Wherever a method is named below, the value is a machine-learned estimate of what it would give, not a calculation or measurement. Some random noise has been added.

What does ML-r2SCAN give for the minimum segregation energy (interface minus semiconductor interior, at the most favourable site) of the Sb_Si substitutional defect at the plane of contact between Hf and Si(110) (remark: an idealized interface)? -1.2 eV.
Estimated segregation energy per dopant atom for the amorphous Ti0.8B0.2O1.63N0.18/SiGe(001) heterointerface hosting the N_Si substitutional defect (remark: an idealized interface; a learned potential made the glass) (ML-r2SCAN): -1.69 eV.
What does ML-r2SCAN+rVV10 give for the relaxed separation energy per unit area of the TiN(001)/ReB2(11-20) (rhenium diboride structure) interface after the addition of O impurities at 1.3e15 cm⁻² (remark: this method has passed no lab check, and failed one on pairs that react)? 2.3 J/m2.
Our ML-HSE06 estimate of the binding energy (separated minus paired, all defects neutral) for Bi substituting for Si directly beside Be substituting for Si in 3C-SiC is 2.5 eV.
If you need the defect-pair binding energy (all species neutral, positive for attraction) for one S atom in an interstitial position in the first coordination shell of the Si-on-O substitution in monoclinic ZrO2, ML-HSE06 gives 3.3 eV.
System: a complex of one Ta atom in place of a host Si atom and Mn on the Ge sublattice at nearest-neighbour separation in SiGe (F-43m); functional: ML-HSE06; pair stabilization energy (energy saved by combining two neutral defects into a neutral complex): 2.6 eV.
For the Mg_Ge substitutional defect at the junction of OsB2 and Ge(001) (remark: an idealized interface), the ML-r2SCAN interfacial dopant segregation energy is -2.3 eV.
We report the ML-HSE06 total association energy (energy released when the vacancy and all dopants come together, all species neutral) for the vacancy-centred Se2MgV cluster in Ge (Fd-3m) as 5.98 eV.
In this work, the relaxed adhesion energy (work per area to split the interface, minimized over which surface keeps the impurity) for Ni(111)/lithium niobate-type LiTaO3(11-20) with 4.9 atoms/nm² of Ti between film and substrate (remark: not checked against measurements) at the ML-r2SCAN level is 1.5 J/m².
